Crystal & Space group & System & Theory & Remark & Result \\
\hline
amorphous WO$_{3}$/SiO$_{2}$-doped TiO$_{2}$ (14 mol% WO$_{3}$ and 4 mol% SiO$_{2}$) & - & - & ML-r2SCAN meta-GGA & a learned potential made the glass & static dielectric constant ε$_{0}$ 25.0 \\
TiPdGe/4H-SiC(000-1) Schottky junction & - & - & ML-r2SCAN with HSE06 band edges & this method failed a lab check & electron barrier height 0.74 eV \\
GaVF5 & Immm & - & ML-r2SCAN+U & without LO-TO splitting & ω$_{max}$(Γ) 626 cm-1 \\
Ru$_{3}$SnC & Pm-3m & - & ML-r2SCAN, quasi-harmonic to first order & - & average linear CTE at 300 K (r2SCAN) 8.0 10⁻⁶/K \\
MoO$_{2}$(NO$_{3}$)$_{2}$ & P2$_{1}$/c & - & ML-r2SCAN and r2SCAN+rVV10 & - & static dielectric constant ε$_{0}$ 4.80 \\
BeZnP$_{4}$ & C222$_{1}$ & Zn on the P site, growth conditions most conducive to defect formation & ML-r2SCAN+rVV10 with HSE06 band edges & further charges may be stable & formation energy for E$_{F}$ in the middle of the band gap 2.22 eV \\
KLiRaHgSbAs & Pmc2$_{1}$ & - & ML-HSE06 hybrid DFT & - & predicted band gap 0.44 eV \\
BaAl$_{2}$O(BO$_{3}$)$_{2}$ & R32 & Ni substitutional on Al & ML-r2SCAN with HSE06 band edges & further charges may be stable & (0/+) defect level above the top of the valence band 0.75 eV \\
amorphous Sb$_{42}$Se$_{36}$Te$_{22}$ & - & - & ML-r2SCAN+rVV10 & a learned potential made the glass & modulus of elasticity 20.1 GPa \\
LuFe$_{2}$P$_{2}$(116) & I4/mmm & - & ML-r2SCAN meta-GGA & - & surface energy γ 1.58 J m-2 \\
ThTe(110)/LaOS(110) stack & - & - & ML-r2SCAN+rVV10 & this method failed a lab check & separation work 2.12 J m-2 \\
Zr & P6$_{3}$/mmc & isolated V solute atom & ML-r2SCAN meta-GGA & - & solution energy E$_{sol}$ (elemental solute reference) 0.63 eV \\
amorphous TiO$_{2}$-doped SiO$_{2}$ (17 mol% TiO$_{2}$) & - & - & an ML model of a learned potential & - & density ρ 2.31 g/cm³ \\
Rb2LiTaSe4 & Fddd & - & ML-r2SCAN+rVV10 & without LO-TO splitting & ω$_{max}$(Γ) 376 cm-1 \\
BaCd$_{4}$Ge$_{2}$(130) & Cmmm & - & ML-r2SCAN meta-GGA & - & surface energy γ 0.57 J m-2 \\
Ca$_{4}$YScMo$_{2}$O$_{12}$ & P2$_{1}$/c & - & ML-HSE06 hybrid DFT & - & clamped-ion dielectric permittivity ε(∞) 4.62 \\
KRbInRhS$_{4}$ & P-3m1 & - & ML-r2SCAN meta-GGA & - & ΔH$_{f}$ -1.01 eV atom⁻¹ \\
monolayer GaTe on Ni(111) & - & - & ML-r2SCAN+rVV10 with HSE06 band edges & this method failed a lab check & electron barrier height 0.70 eV \\
Te$_{8}$Ru$_{7}$RhSe$_{4}$S$_{4}$ & P2$_{1}$ & - & an ML model of an optimally tuned hybrid with spin-orbit coupling & - & predicted band gap 0.67 eV \\
CaSnO$_{3}$(001) (orthorhombic perovskite type)–Mo(110) interface & - & - & ML-r2SCAN+rVV10 with HSE06 band edges & - & electron barrier height 0.17 eV \\
Y$_{2}$SiO$_{5}$(001) (X2 oxyorthosilicate type)–Co(0001) interface & - & - & ML-r2SCAN+rVV10 with HSE06 band edges & - & electron barrier height 3.24 eV \\
AlCu$_{2}$Sn(10-10) & P6$_{3}$/mmc & - & ML-DFT (PBEsol) & - & electron work function 4.46 eV \\
amorphous Bi88Ba5B4Y3 oxynitride with 74% N & - & - & ML-r2SCAN+rVV10 & a learned potential made the glass & density ρ 7.45 g/cm³ \\
Sr$_{2}$CaF$_{6}$ & I4/mmm & - & ML-r2SCAN+D4 & - & predicted band gap 7.57 eV \\
Zr$_{2}$RhGa$_{8}$ & Pbca & - & ML-HSE06 hybrid DFT & - & predicted band gap 0.00 eV \\
tetragonal Cu2MgSiTe4 & I-42m, no. 121 & v_Cu defect, growth conditions giving the lowest defect formation energy & ML-r2SCAN+rVV10 with HSE06 band edges & further charges may be stable & formation energy for E$_{F}$ in the middle of the band gap -0.15 eV \\
CdSe(110) & F-43m & - & an ML model of the study of adsorption in HSE06+D4 (starting from r2SCAN's structures) & - & adsorption energy of hydrogen from HSE06 with the D4 dispersion correction 1.39 eV \\
Li$_{4}$NbN$_{3}$ & Ibca & - & ML-r2SCAN meta-GGA & without LO-TO splitting & ω$_{max}$(Γ) 854 cm-1 \\
LiSmW2O8 & I-4 & (100) surface, from the bulk band edges & ML-r2SCAN meta-GGA & 4f levels left out & ionization potential 8.18 eV \\
TaIO6 & R-3 & - & ML-HSE06 hybrid DFT & - & ΔH$_{f}$ -1.32 eV atom⁻¹ \\
Sm$_{10}$ZnGa$_{2}$Se$_{2}$S$_{21}$ & P-1 & I substitutional on S, growth conditions most conducive to defect formation & ML-r2SCAN+rVV10 with HSE06 band edges & further charges may be stable & formation energy for E$_{F}$ in the middle of the band gap 1.69 eV \\
Au3InAl & P21/m & (100) surface & ML-r2SCAN meta-GGA & - & electron work function 4.41 eV \\